A fitted model's guesses

Compound, Space group, System, Functional, Remark, Result
AgAl3As2Te2, C2, "(20-1) surface, from the bulk band edges", ML-HSE, -, ionisation energy 5.43 eV
amorphous Si15.2Al13.6Ca10.1O61, -, -, ML-r2SCAN+rVV10, a learned potential made the glass, Young modulus 82 GPa
CdTe (110) covered by Nb4N5, -, -, ML-r²SCAN, -, interface energy per unit area 1.47 J m⁻²
PtCa/SiO2, -, -, ML-r²SCAN, a learned potential made the glass, unrelaxed W_ad 1.74 J m⁻²
ordered Ba0.125Sr0.25Ca0.625Te, "P-1, #2", -, ML-r2SCAN+rVV10, -, hole eff. mass 0.66 m_e
AgNbO3/KNbO3 heterojunction on a (001) NaTa0.25Nb0.75O3 substrate, -, -, an ML model of a dielectric-dependent hybrid with spin–orbit coupling, this method failed a lab check, valence-band offset (AgNbO3 minus KNbO3) 0.94 eV
cubic GaN (110) contacted by cubic FeCo (110), -, -, ML-r2SCAN+rVV10 with HSE06 band edges, this method failed a lab check, Schottky barrier height for electrons 0.90 eV
Cr, "Im-3m, #229", dilute-limit S incorporation, ML-r²SCAN, -, ΔH_sol (elemental solute reference) 1.29 eV
Ba0.5Pb0.5TiO3/LaAl0.5Y0.5O3 heterojunction on a (001) SrZrO3 substrate, -, -, an ML model of a dielectric-dependent hybrid with spin–orbit coupling, this method failed a lab check, conduction-band offset (LaAl0.5Y0.5O3 minus Ba0.5Pb0.5TiO3) 3.21 eV
MgBePtO4, "Pnma, #62", (1 1 1) facet, ML-r²SCAN, -, surface energy γ 1.85 J m⁻²
La2PtCu, Pmc21, -, ML-r²SCAN, -, room-temperature resistivity 77 uOhm cm
ZnSbAsO6, "P42nm, #102", -, ML-r²SCAN, -, hole eff. mass 2.03 m_e